Properties predicted by machine learning for known or invented materials

With ML-r2SCAN, we obtain for PtZn on β-Ga2O3(010) an interface energy of 1.7 J/m².
Calculations on a (211)-oriented surface of Y₅InGa₂ (#140) with ML-r2SCAN yield a work function of 3.3 eV.